Estimated by a model fitted to DFT

According to ML-estimated r2SCAN+rVV10, a Nb (110) coating on Sr-terminated SrSnO3 (010) (orthorhombic perovskite structure) (remark: this method failed a lab check: a work of adhesion's change between two substrates) has a work of separation of 1.39 J/m².